This document contains no calculations or measurements, only machine-learned estimates of what each named method would give. Some random noise has been added.

Note that the ML-predicted HSE06 pair binding energy (energy of the isolated neutral defects minus that of the neutral pair) for a single Ag atom replacing Ga and the Nb interstitial on neighbouring sites in wurtzite GaN is about 5.77 eV.
Checked the ML-predicted HSE06 pair dissociation energy (energy needed to split the neutral pair into isolated neutral defects) for Ru at a site normally held by Hf in the first coordination shell of Nb occupying one Si site in HfSiO4 (I41/amd) and got about 4.9 eV.
For reference, the ML-predicted HSE06 binding energy (cost of moving the two defects far apart, all species neutral) for Ga2O3 containing S occupying one O site and vanadium at a site normally held by Ga as nearest neighbours is about -0.50 eV.
For Sb on the N sublattice paired with one Se atom in place of a host N atom at nearest-neighbour distance in BN (P63/mmc), the pair binding energy (energy of the isolated neutral defects minus that of the neutral pair) expected from ML-predicted HSE06 is about 0.5 eV.
